ML estimates.

ML-r2SCAN+U and HSE06 gives ordered Ba3.5Sr0.5Fe3F17 (C2/m) a high-frequency dielectric constant ε∞ of 2.39.

ML-HSE predicts that Lu4Li4Rb2O9 (C2/m) has a high-frequency dielectric constant ε∞ of 3.27.

ML-r²SCAN predicts that GeSeS (P3) has a r2SCAN-calculated ε_inf of 5.69.

ML-r²SCAN predicts that NbYNaBa2O8 (P2_1/c) has a high-frequency dielectric constant ε∞ of 4.91.